# Predictions of a model fitted to DFT for known or invented materials (not simulated directly)

Hf4Fe4GePt5S25 [P1]; ML-r2SCAN+rVV10; shear modulus G: 25.5 GPa
Sr5Mn2O9 [P-4, No. 81]; ML-HSE; optical permittivity ε_opt: 4.14
CaTh2N3F [R-3m, No. 166]; ML-r²SCAN (remark: without LO-TO splitting); top zone-centre optical mode: 587 1/cm
La5Al2Sn5 [C2/m, No. 12]; ML-r²SCAN; incompressibility: 57 GPa
Ge7Sn with an a-Ba0.6Si0.4O1.4 overlayer; ML-r2SCAN with hybrid band edges (remark: a learned potential made the glass; this method failed a lab check); CBO (insulator relative to the semiconductor): 3.22 eV
Bi2Li2O2TeS [P4mm]; ML-r²SCAN; optical permittivity ε_opt: 10.5
1L-BiOI in contact with vanadium nitride (100); ML-r2SCAN+rVV10; unrelaxed interfacial cleavage energy: 0.39 J/m²
amorphous In0.51B0.49ON0.333; ML-r2SCAN with HSE06's shift (remark: a learned potential made the glass; this method failed a lab check); estimated Tauc gap: 3.00 eV
amorphous Si0.52B0.48O1.557N0.135; ML-r2SCAN+rVV10 (remark: a learned potential made the glass); mass per unit volume: 2.07 g/cm3
La2IrSn8 [P4/mmm, No. 123]; ML-r²SCAN; estimated electronic band gap: 0.00 eV
Sc3Co [P212121], Sc and Co on each other's sites, charge: 0; ML-r²SCAN; swap energy ΔE_swap for two nearby atoms: 2.45 eV
Pu5ZnNi6AsSe6 [P2/m, No. 10]; ML-r²SCAN; estimated electronic band gap: 0.00 eV
SiGe (3.125% Ge)/silicon interface on Si0.25Ge0.75(001); ML-HSE06+SOC (remark: this method failed a lab check); VBO (first layer relative to the second layer): 0.01 eV
LiHF2 [Pnnm], (101) surface, from the bulk band edges; ML-r²SCAN; valence band maximum below the vacuum level: 9.38 eV
amorphous Si0.58Y0.22Zr0.2O0.756N0.756; ML-r2SCAN+rVV10 (remark: a learned potential made the glass); tensile modulus: 138 GPa
InAs0.9375Sb0.0625/In0.625Al0.1875Ga0.1875As0.5Sb0.5 on GaAs0.375Sb0.625(001); ML-HSE06+SOC (remark: this method failed a lab check); CBO (second layer relative to the first layer): 0.60 eV
ordered Zn0.5Mg0.5O [P3m1, No. 156], neutral missing Mg atom, under magnesium-rich conditions; ML-r²SCAN; E_f: 8.77 eV
Y2Cd3Si [Pmc2_1, No. 26]; ML-r²SCAN; shear modulus G: 41.1 GPa
ScBiS3Cl [P1], neutral Cl vacancy, Cl-rich; ML-r2SCAN+rVV10; E_f: 2.82 eV
Mg2Ag5In3(010) [C2/m, No. 12]; ML-r²SCAN; surface energy: 0.71 J/m²
amorphous SiO2–HfO2 dielectric stack incorporating a layer of Mo–Ta–O with cation fractions of 75% Mo and 25% Ta; ML-r²SCAN (remark: a learned potential made the glass; this method failed a lab check; the HfO2 is largely crystalline); threshold-voltage change (ΔV_TH): -0.265 V
Cu2CdSiTe4 [Pc, No. 7]; ML-HSE; static dielectric constant κ: 10.6
Zr7ScAsP7 [P6_3/mmc, No. 194]; ML-r²SCAN; mean linear CTE at 300 K: 8.3 ppm/K
monoclinic Ba2BiSbO6, C on the Sb site, under the most favorable growth conditions for the defect; ML-r2SCAN with HSE06 band edges (remark: further charges may be stable); midgap formation energy: 2.87 eV
Au2Pb contact on silicon(001), with segregated Al; ML-r2SCAN with HSE06 band edges (remark: this method failed a lab check); n-type SBH: 0.64 eV
Rb2Mn3Se4 [Ibam, No. 72]; ML-r2SCAN+rVV10; m_h*: 4.2 m0
SrPdPtO6 [P312, No. 149]; ML-r²SCAN; shear modulus G: 39.8 GPa
Im-3m Na(110) on C2/m Sc2Si2O7(110), fit 3; ML-r2SCAN+rVV10 with HSE06 band edges (remark: this method failed a lab check); n-type SBH: 0.87 eV
amorphous Co70Al24Y6 oxide; ML-r2SCAN+rVV10 (remark: a learned potential made the glass); formation energy: -2.21 eV per atom
In3Po5 [P-3m1], (10-10) surface; ML-r²SCAN; E_vac − E_F: 4.52 eV
Li2Ca2MnSn2Te6 [R3m]; ML-r²SCAN; r2SCAN-calculated ε_inf: 10.3
amorphous 65.2ZrO2–24.3GeO2–10.5Ta2O5 (mol%); ML-r2SCAN+rVV10 (remark: a learned potential made the glass); mass per unit volume: 5.75 g/cm3